Estimates for ideal, clean interfaces

cubic CaS (100) on NaCl-type NaI (100) / estimated r2SCAN+rVV10 / work of separation per unit area 0.25 J m⁻²
body-centered cubic Ta (100) on hexagonal BaAgP (10-10) / estimated r2SCAN+rVV10 (remark: this method failed a lab check: work of separation) / work of separation per unit area 1.68 J m⁻²
hexagonal Ta₄AlC₃ (0001) on orthorhombic CaBr₂ (100) / estimated r2SCAN+rVV10 (remark: this method failed a lab check: work of separation) / work of separation per unit area 0.85 J m⁻²
tetragonal PrOI (001) on orthorhombic BiInO₃ (110) / estimated r2SCAN+rVV10 / work of separation per unit area 0.22 J m⁻²